Crystal & Symmetry & Functional & Hole density of states mass [m_e] \\
\hline
C3H8CoN2O6 & P212121 & ML-r2SCAN+U & 15.9 \\
Y2NiPtO6 & P21/c & ML-r2SCAN+U & 2.52 \\
CrAl$_{2}$Se$_{4}$ & C2/m & ML-r2SCAN+rVV10 & 3.03 \\
ScCa$_{2}$NaSe$_{4}$ & P2/m & ML-r2SCAN+rVV10 & 0.98 \\
C9H10HoF3Se9 & P-1 & ML-r2SCAN+rVV10 & 4.8 \\
Zn$_{12}$Se$_{9}$S$_{2}$O & R-3m & ML-r2SCAN+rVV10 & 2.01 \\
Zn$_{4}$Ti$_{3}$Ca$_{10}$Ge$_{9}$O$_{38}$ & P-42m & ML-r2SCAN & 8.2 \\
Cu2NiO4 & C2/c & ML-r2SCAN+U & 6.4 \\
CuRa$_{2}$Cs$_{3}$F$_{9}$ & C2/m & ML-r2SCAN & 14.5 \\
magnesium nitrate & R-3 & ML-r2SCAN & 14.1 \\
PtGe$_{2}$Si$_{21}$O$_{48}$ & C2 & ML-r2SCAN & 12.0 \\
NaTbSi2O6 & C2 & ML-r2SCAN & 6.6 \\
RhGeSe$_{3}$ & R-3 & ML-r2SCAN+rVV10 & 4.2 \\
Ge$_{2}$V$_{2}$O$_{7}$ & P2$_{1}$ & ML-r2SCAN & 11.4 \\
C14H15FN2O2S & P-1 & ML-r2SCAN+rVV10 & 9.2 \\
C2H6ZnO6 & Pbca & ML-r2SCAN+rVV10 & 9.2 \\